Machine-learning estimates for known or invented materials (not simulated directly)

When triclinic Rb2NbCdReO8 in P1, No. 1 is calculated with ML-r2SCAN (remark: without LO-TO splitting), the highest Γ-point phonon frequency is 966 cm^-1.
When Ru2B3 (10-10) [P6_3/mmc] on top of CaO (100) [Fm-3m], fit 2 is calculated with ML-r²SCAN+rVV10 with HSE06 band edges (remark: this method failed a lab check), the Schottky barrier to the conduction band is 2.45 eV.
When orthorhombic Sr3Ca3Cr2N8 in P2_12_12_1, No. 19 is calculated with ML-HSE06, the estimated electronic band gap is 2.69 eV.
When Sn (100) deposited on YAlO3 (001) is calculated with ML-r²SCAN+rVV10 with HSE06 band edges, the Schottky barrier to the conduction band is 3.44 eV.
We ran ML-r2SCAN on cubic NiPt(CN)6 (nickel hexacyanoplatinate) in Fm-3m, No. 225 and found that its m_e* is 4.2 m_e.
We ran ML-r²SCAN+rVV10 on orthorhombic C7H4N2O2 in P2_12_12_1, No. 19 and found that its bulk modulus B is 14.1 GPa.
We ran ML-r2SCAN on amorphous SiO2/HfO2 with an oxide layer of 50% Dy and 50% V, at 10.9×10¹⁴ cations/cm² (remark: a learned potential made the glass; this method failed a lab check; the HfO2 is largely crystalline) and found that its gate threshold voltage shift is -0.222 V.
When ErPdGe in Imm2 is calculated with ML-r2SCAN, the shear elastic modulus is 55 GPa.
We ran ML-r2SCAN on orthorhombic LaAs3O9 in C222_1, No. 20 and found that its hole effective mass is 4.0 m_e.
We ran ML-r²SCAN on a learned potential's paths on N migration by the vacancy mechanism in AlN in F-43m (charge: -3, path: the easiest) and found that its migration energy barrier is 3.19 eV.
We ran ML-r²SCAN+rVV10 on the (130) surface plane of orthorhombic Ca2ScO2(AsO4) in Cmc2_1, No. 36 and found that its surface energy is 1.03 J/m².
When orthorhombic Sr6Mg3Ge3Br4Cl2 in Immm, No. 71 is calculated with ML-HSE06, the estimated electronic band gap is 0.66 eV.
When the (100) surface plane of tetragonal InAsO4 (indium arsenate) in I4_1, No. 80 is calculated with ML-r2SCAN, the IP is 8.27 eV.
When triclinic CoTe6O13 in P-1, No. 2 is calculated with ML-r²SCAN+U+rVV10, the bulk modulus B is 48.7 GPa.
We ran ML-r2SCAN on a-SiAsTe (atomic ratio Si:As:Te = 14:18:68) (remark: a learned potential made the glass) and found that its static dielectric constant is 20.0.
When a-Hf–Si–Al–O (23.8 at.% Hf, 6.1 at.% Si, 4.1 at.% Al and 66 at.% O) is calculated with ML-r²SCAN+rVV10 (remark: a learned potential made the glass), the mass density (ρ) is 7.56 g cm⁻³.
We ran ML-r2SCAN on neutral V(N) in orthorhombic SrNi2GeN in Cmcm, No. 63 (N-rich) and found that its energy of formation is 1.53 eV.
We ran ML-r2SCAN on Ba15Zn2Ag5Pd3 in Amm2 and found that its plasma energy is 1.62 eV.
We ran ML-HSE06 on the (100) surface plane of tetragonal Mg4AsNSe in I4mm, No. 107 (from the bulk band edges) and found that its IP is 4.86 eV.
We ran ML-BEEF-vdW, on RPBE's structures on the (110) surface of Fe3PdPt2 in Imma and found that its energy of adsorption E_ad of hydrogen at the BEEF-vdW level is -0.36 eV.
We ran ML-DD-RSH-CAM on Ti(Ga) in monoclinic RbGaCr2O8 in C2/m, No. 12 (remark: further charges may be stable) and found that its ε(0/1-) − E_v is 5.14 eV.
We ran ML-r2SCAN on a-W–Nb–O–N (16.5 at.% W, 14.6 at.% Nb, 35.2 at.% O and 33.8 at.% N) (remark: a learned potential made the glass) and found that its static dielectric constant is 22.8.
We ran ML-HSE06 on the (041) surface plane of orthorhombic Al2ZrO5 in Cmcm, No. 63 (from the bulk band edges) and found that its IP is 7.78 eV.
When cubic Y3NaC in Pm-3m, No. 221 is calculated with ML-r²SCAN, quasi-harmonic to first order, the mean linear thermal expansion coefficient at 300 K from r2SCAN is 10.4 ppm/K.